Machine-learned estimates follow: all values approximate what the named method would give, and none is a calculation or measurement. Some random noise has been added.

The ML-HSE06 value of the defect-pair binding energy for vanadium substituting for Te next to the Mo vacancy in monolayer MoTe2 (remark: all defects neutral) is 2.7 eV.
In this work, the sequential binding energy (energy with which the preformed neutral cluster holds one further neutral interstitial) for the defect in Si made by adding an extra Zr atom between lattice sites to the vacancy-centred S3V cluster at the ML-HSE06 level is about 2.29 eV.
[ML-HSE06] The total association energy (energy released when the vacancy and all dopants come together, all species neutral) for a cluster of three Te and one Al substituted next to a vacancy in silicon is about 9.1 eV.
With ML-HSE06, the association energy (energy released on pairing, with all species neutral) for the nearest-neighbour configuration of one Mn atom in an interstitial position and a single Ag atom replacing Si in SiGe, ordered as zinc blende (the real alloy is random) is 1.4 eV.
The predicted relaxed separation work for Ni(001) on RuO2(110) (rutile structure) with C at a dose of 8.9e14 cm^-2 where the two meet (remark: not checked against measurements), using ML-r2SCAN, is about 1.55 J/m2.
For the nearest-neighbour pair of Br on the O sublattice and an interstitial Mo atom in TiO2 (P42/mnm), the defect-pair binding energy (all species neutral, positive for attraction) at the ML-HSE06 level of theory is -0.6 eV.
Q: What is the ML-HSE06 neutral binding energy (referenced to the two isolated neutral defects, positive if pairing is favoured) for a pair of adjacent defects in bulk 2H-WSe2 comprising Pt occupying one W site and the Mo interstitial? A: 3.58 eV.
Q: What is the ML-r2SCAN relaxed work of separation for wurtzite-type ZnO(11-20) coated with In(101), with 12.1 atoms of H per square nanometre at the boundary (remark: not checked against measurements)? A: about 0.1 J/m².
Checked the ML-r2SCAN+rVV10 relaxed separation work (lower of the values for leaving the impurity on the film or on the substrate) for the Mo(110)-on-V-ended V3Si(001) (A15 structure) interface carrying a sheet density of 6.9e14 O atoms per cm² (remark: this method has passed no lab check, and failed one on pairs that react) and got 2.7 J/m2.
The work of adhesion (energy per area to part the interface into relaxed surfaces, leaving the impurity where the energy is lower) obtained with ML-r2SCAN+rVV10 for Pb(001) in contact with TiO2-ended cubic perovskite-type SrTiO3(001) across an interface containing 7.4 atoms of O per square nanometre (remark: this method failed a lab check: a work of adhesion's change between two substrates) is 0.5 J/m2.
Property: relaxed separation work (lower of the values for leaving the impurity on the film or on the substrate); system: the interface between Ta(110) and Mn5Si3-type Ti5Si3(10-10) containing Ti at 9.2 atoms per nm² (remark: not checked against measurements); ML-r2SCAN value: 3.7 J/m2.
We report the ML-r2SCAN interface segregation energy for S on the Ge sublattice at the buried interface of VRh3-covered Ge(001) (remark: an idealized interface) as -2.3 eV.
